Output of a DFT surrogate for real and hypothetical materials (not simulated directly)

Crystal & Symmetry & Method & Density [g/cm³] \\
\hline
AgMg2GaSe4 & P21 & ML-r2SCAN meta-GGA & 4.39 \\